# A fitted model's guesses for possibly hypothetical materials (not first-principles results)

When HfS<sub>2</sub> monolayer contacted by Rh(100) is calculated with ML-r2SCAN+rVV10, the unrelaxed work of separation is 2.02 J/m².
We ran ML-r2SCAN meta-GGA on SrIrF<sub>6</sub> (R-3) (remark: without LO-TO splitting) and found that its highest zone-center phonon frequency is 616 cm-1.
We ran ML-r2SCAN meta-GGA on LaFe2Al2B (P4/mmm) and found that its phonon-limited resistivity at 300 K is 41.0 μΩ cm.
We ran ML-r2SCAN+rVV10 on two-layer PdS<sub>2</sub> (remark: this method failed a lab check) and found that its work of separation is 0.400 J/m².
We ran ML-r2SCAN with HSE06 band edges on oxygen-site chlorine in hafnium titanate (P2/c) (at the chemical potential limit most favorable to the defect) (remark: further charges may be stable) and found that its formation energy with Fermi level in mid gap is 1.08 eV.
We ran ML-HSE06+SOC on Zn0.25Cd0.75S/Si0.96875Ge0.03125 on GaAs0.9375Sb0.0625(110) (remark: this method failed a lab check) and found that its electron barrier from the first layer into the second is 0.16 eV.
When the (021) surface of Na4GaAs2Ge3Pt12Br (Cc) is calculated with ML-r2SCAN meta-GGA, the surface energy is 0.86 J/m2.
We ran ML-r2SCAN+rVV10 with HSE06 band edges on Fddd RuAl2(001) on Cmcm La3TaO7(110) and found that its valence offset (film less substrate) is 3.25 eV.